ML-r²SCAN+rVV10 gives orthorhombic Y3TaO7(010)/tetragonal WSi2(001) (remark: this method failed a lab check) a work of separation W_sep of 1.40 J/m^2.
ML-r²SCAN with HSE06's shift predicts that glassy Ge13As76Sb11 (at.%) (remark: a learned potential made the glass; this method failed a lab check) has an estimated band gap energy by the Tauc method of 0.71 eV.
ML-HSE06 hybrid DFT predicts that C on O's site in Ca3V2O8 in R-3m (remark: further charges may be stable) has an acceptor ionization energy (0/-) of 3.50 eV.
an ML model of a dielectric-dependent hybrid with spin–orbit coupling gives β-Al0.25In0.5Ga1.25O3/β-(Al0.75Ga0.25)2O3, (001) orientation, at the in-plane lattice constant of β-Al1.25Ga0.75O3 (remark: this method failed a lab check) a valence-band edge of the first layer above that of the second layer of 0.60 eV.